Estimated by a model fitted to DFT

Calculations on a beryllium-for-aluminum substitution next to the aluminum vacancy in theta-Al2O3 with ML-estimated hybrid DFT (HSE06) yield a binding energy for Be_Al^× + V_Al^• ⇌ (Be_Al-V_Al)^• (energy released on pairing) of 0.53 eV.
Calculations on a sulfur-for-nitrogen substitution next to a tantalum-for-gallium substitution in hexagonal GaN with estimated hybrid DFT (HSE06) yield a binding energy for S_N^• + Ta_Ga^× ⇌ (S_N-Ta_Ga)^• (energy released on pairing) of 0.35 eV.